These calculated values have been blurred a little, so none is exact

Calculations on As on Si's site next to vanadium (V, which isn't a vacancy) on Si's site in 4H-SiC (P63mc) with approximate HSE06 yield a binding energy of the complex (isolated defects minus complex) for As_{Si}⁺¹ + vanadium_{Si}⁰ ⇌ (As_{Si}-vanadium_{Si})⁺¹ of 0.05 eV.